## Ba6Tl2Au4O15 (Cc)
ML-r2SCAN meta-GGA results
total (electronic + ionic) dielectric constant: 16.7

## Y4CoAu (C2/c)
ML-r2SCAN meta-GGA results
Drude plasma energy ħΩ_p: 1.79 eV

## junction between La0.5Y0.5LuO3 and Sr0.5Pb0.5Sn0.75Ti0.25O3 (substrate: Sr0.5Pb0.5Sn0.75Ti0.25O3(001))
an ML model of a dielectric-dependent hybrid+SOC results
remark: this method failed a lab check
VBO (first layer − the second layer): -0.02 eV

## crystalline ZrN deposited on a-SiO2
ML-r2SCAN meta-GGA results
remark: a learned potential made the glass
rigid work of separation: 1.42 J m-2

## Zn(VO)2(PO4)2 (Pm)
ML-r2SCAN+U results
m_h*: 8.0 m_0

## Cs3Lu2I9 (P63/mmc)
ML-r2SCAN+rVV10 results
remark: without LO-TO splitting
highest-frequency Γ mode without LO–TO splitting: 165 cm^-1

## Sc2Mn2Ga3Re2W4 (P42/mmc)
ML-r2SCAN meta-GGA results
estimated electronic band gap: 0.00 eV

## Na6Se2S (P42/mnm)
ML-r2SCAN meta-GGA results
m_h*: 2.66 m_0

## CoAs/diamond(001) stack
ML-r2SCAN with HSE06 band edges results
remark: this method failed a lab check
electron Schottky barrier: 4.35 eV

## Li16Fe8AlB7O32 (C2)
ML-HSE06 hybrid DFT results
estimated electronic band gap: 3.76 eV

## Cu2ZrF8 (I222)
ML-r2SCAN meta-GGA results
total (electronic + ionic) dielectric constant: 7.7

## Mn3Ta deposited on a-ZrO2, with 4.5 O/nm² at the interface
ML-r2SCAN meta-GGA results
remark: a learned potential made the glass
rigid work of separation: 3.30 J m-2

## LuGe(001) (Cmcm) with a NbO(100) overlayer, lattice match 2
ML-r2SCAN+rVV10 results
remark: this method failed a lab check
work of separation per unit area: 2.77 J m-2

## BeMnO2 (R3m), Mn migration by the vacancy mechanism, charge: 2, path: the easiest
ML-HSE06 on a learned potential's paths results
diffusion barrier: 0.81 eV

## R-3m SrNiF6(11-20) on R3m WS2(0001)
ML-r2SCAN+rVV10 results
remark: this method failed a lab check
work of separation per unit area: 0.39 J m-2

## Te3SnO8 (Immm), neutral tin vacancy, Sn-rich
ML-r2SCAN meta-GGA results
ΔE_f: 8.64 eV

## Eu5Sn3S12 (Pmc21), (110) surface
ML-DFT (PBEsol) results
E_vac − E_F: 4.93 eV

## Zr33Sb23Te30S14 glass
ML-r2SCAN+rVV10 results
remark: a learned potential made the glass
density (d): 5.69 g/cm3

## Sn42H58 glass (1.797 g/cc)
ML-r2SCAN meta-GGA results
remark: a learned potential made the glass
static k value: 14.7

## Fd-3m La2Hf2O7(110) on P42/mnm SnO2(100)
ML-r2SCAN+rVV10 with HSE06 band edges results
VBO (film − the substrate): 1.09 eV

## Ca6Si3Ge6Ir2Rh (P1)
ML-HSE06 hybrid DFT results
estimated electronic band gap: 0.00 eV

## (001) Cu3Si7Te3As3Se22 surface (P4/mmm)
ML-r2SCAN meta-GGA results
E_surf: 0.10 J m-2

## WB2(0001) with a SrN6(113) overlayer
ML-r2SCAN+rVV10 results
remark: this method failed a lab check
work of separation per unit area: 2.26 J m-2

## Zn5TeS6 (C2/c), germanium replacing sulfur, in the growth that favours it most
ML-r2SCAN+rVV10 with HSE06 band edges results
remark: further charges may be stable
ΔH_f (E_F = E_VBM + E_g/2): 2.77 eV

## Y3CoAg2 (Cmmm)
ML-r2SCAN meta-GGA results
heat of formation: -0.21 eV atom⁻¹

## BaSc2Zr3O10 (P21/m), scandium-on-barium antisite, in the growth that favours it most
ML-r2SCAN with HSE06 band edges results
remark: further charges may be stable
ΔH_f (E_F = E_VBM + E_g/2): -0.04 eV

## Ti3Sb5 (Ibam), Sb and Ti on each other's sites, charge: 0
ML-r2SCAN meta-GGA results
formation energy of a close antisite pair: 2.80 eV

## Pt2Si(101) with a ThGe(100) overlayer
ML-r2SCAN+rVV10 results
remark: this method failed a lab check
work of separation per unit area: 2.50 J m-2

## (001) Pd7Zn surface (I4/mmm)
ML-r2SCAN meta-GGA results
E_surf: 1.69 J m-2

## La4Ga10Ir9Pt21 (P-1)
ML-r2SCAN meta-GGA results
shear modulus μ: 70 GPa

## RuZn7 (Fm-3m), (311) surface
ML-r2SCAN meta-GGA results
E_surf: 1.22 J m-2

## Y2Pt2GeGa3 (Cm)
ML-HSE06 hybrid DFT results
estimated electronic band gap: 0.00 eV